Please note that all values here are machine-learned estimates of the indicated method's results, not actual calculations or measurements. Some random noise has been added.

What does ML-estimated HSE06 give for the binding energy E_b for neutral defects (> 0 is attractive) of Cu_i-H_i in Si? 1.1 eV.
Checked the ML-estimated HSE06 trap binding energy (last interstitial only, all species neutral, positive if trapped) for the Fe_i defect held at a vacancy whose nearest neighbours include two Zn in diamond cubic Si (Fd-3m) and got about 2.4 eV.
Applied to molybdenum at an interstitial site added to a cluster of one P substituted next to a vacancy in Ge (germanium) (remark: all defects neutral), ML-estimated HSE06 gives the interstitial-to-cluster binding energy as 3.61 eV.
The binding energy (positive if they attract) (between neutral defects) that ML-estimated HSE06 assigns to Y on Ge's site next to interstitial Zn in diamond-cubic Ge (Fd-3m) is about 3.1 eV.
Entry for a Pt–Ca defect pair (Pt_i–Ca_Ge) in diamond-cubic Ge (Fd-3m, cubic): ML-estimated HSE06 binding energy E_b (positive = bound) for neutral defects = 2.0 eV.
In the ML-estimated HSE06 description of a substitutional chromium impurity complexed with a substitutional calcium impurity in silicon-I, the pairing energy (neutral pair from neutral constituents, positive means attraction) is about 2.35 eV.
Based on ML-estimated HSE06, the complex binding energy for neutral defects (positive means attraction) for the Au-N pair (Au_Ge–N_Ge) in zinc-blende Si0.5Ge0.5 (alloy in an ordered configuration) is estimated at about 1.0 eV.
ML-estimated HSE06 binding energy of the complex (neutral pair from neutral constituents, isolated defects minus complex) for an oxygen substitutional next to a nitrogen substitutional (O_Ge–N_Ge) in Ge: about 1.84 eV.
For the complex formed when an interstitial hafnium atom joins a dopant-vacancy complex of composition Zn2V in diamond cubic Si (Fd-3m), the ML-estimated HSE06 sequential binding energy (energy with which the preformed neutral cluster holds one further neutral interstitial) is 2.9 eV.
The table lists the ML-estimated HSE06 binding energy (positive if they attract) (between neutral defects) for the Al_Si–Be_Ge complex in zincblende Si₀.₅Ge₀.₅ (ordered alloy) as 0.25 eV.
